Estimates for ideal, clean interfaces

Pnma HfSi(110) on P-43m Cu3TaSe4(100) by surrogate r2SCAN+rVV10 (remark: this method failed a lab check: work of separation) → work of separation 1.26 J/m²
Pm-3m SrHg(100) on P4/nmm LaSF(001) by surrogate r2SCAN+rVV10 (remark: this method failed a lab check: work of separation) → work of separation 1.11 J/m²
cubic TaN(100)/hexagonal AuSn(0001) stack by surrogate r2SCAN+rVV10 → work of separation 1.71 J/m²
LiTaO<sub>3</sub>(11−20) (lithium niobate type) covered by Mg(0001) by surrogate r2SCAN+rVV10 (remark: this method failed a lab check: a work of adhesion's change between two substrates) → work of separation 1.14 J/m²
trigonal Se(10-10)/palmierite-type Ba<sub>3</sub>P<sub>2</sub>O<sub>8</sub>(0001) stack by surrogate r2SCAN+rVV10 → work of separation 0.35 J/m²
orthorhombic Sn<sub>2</sub>S<sub>3</sub>(101)/cubic Si(110) stack by surrogate r2SCAN+rVV10 → work of separation 0.92 J/m²
cubic HfRu(100)/hexagonal Be(10-10) stack by surrogate r2SCAN+rVV10 → work of separation 4.7 J/m²
cubic InP(110)/orthorhombic LaScO<sub>3</sub>(001) stack by surrogate r2SCAN+rVV10 → work of separation 1.32 J/m²
cubic V<sub>3</sub>Sb(110)/hexagonal WC(11-20) stack by surrogate r2SCAN+rVV10 → work of separation 6.07 J/m²
L12 VIr<sub>3</sub>(100)/rhombohedral NaHoS<sub>2</sub>(10-14) stack by surrogate r2SCAN+rVV10 (remark: this method failed a lab check: work of separation) → work of separation 2.2 J/m²
tetragonal SnO(001)/cubic MnS(100) stack by surrogate r2SCAN+rVV10 → work of separation 0.59 J/m²
Pm-3m RbGeI3(110) on F-43m CuI(110) by surrogate r2SCAN+rVV10 → work of separation 0.24 J/m²
MgSiN<sub>2</sub>(100) (β-NaFeO2 type) covered by Mg(0001) by surrogate r2SCAN+rVV10 (remark: this method failed its lab check) → work of separation 1.48 J/m²
P63/mmc ScTe(10-10) on C2/m Ni3Sn4(20-1) by surrogate r2SCAN+rVV10 → work of separation 1.16 J/m²
N-terminated Ti<sub>3</sub>AlN(111) (antiperovskite type) covered by Nb(110) by surrogate r2SCAN+rVV10 (remark: this method has passed no lab check, and failed one on pairs that react) → work of separation 4.44 J/m²
pyrochlore Ca<sub>2</sub>Ta<sub>2</sub>O<sub>7</sub>(100)/hexagonal CdSe(10-10) stack by surrogate r2SCAN+rVV10 → work of separation 0.69 J/m²
cubic RuAl(100)/cubic NiAl(110) stack by surrogate r2SCAN+rVV10 → work of separation 4.47 J/m²
TiSi<sub>2</sub>(010) [Cmcm]/TaN(10-11) [P-62m] stack by surrogate r2SCAN+rVV10 → work of separation 3.12 J/m²
Pm-3m MgAu(110) on Fd-3m MgAl2O4(110) by surrogate r2SCAN+rVV10 (remark: this method failed a lab check: work of separation) → work of separation 1.35 J/m²
cubic DyH<sub>2</sub>(111)/NaTl-type LiGa(100) stack by surrogate r2SCAN+rVV10 → work of separation 1.4 J/m²
tetragonal WB(112)/cubic Li<sub>2</sub>S(110) stack by surrogate r2SCAN+rVV10 (remark: this method failed a lab check: work of separation) → work of separation 1.15 J/m²
trigonal MgCl<sub>2</sub>(0001)/rhombohedral RhF<sub>3</sub>(0001) stack by surrogate r2SCAN+rVV10 → work of separation 0.29 J/m²
orthorhombic Y<sub>4</sub>C<sub>5</sub>(100)/orthorhombic Ru<sub>2</sub>Si(100) stack by surrogate r2SCAN+rVV10 → work of separation 2.74 J/m²
cubic ScPt<sub>3</sub>(110)/orthorhombic ZnSb(100) stack by surrogate r2SCAN+rVV10 (remark: this method failed a lab check: work of separation) → work of separation 2.84 J/m²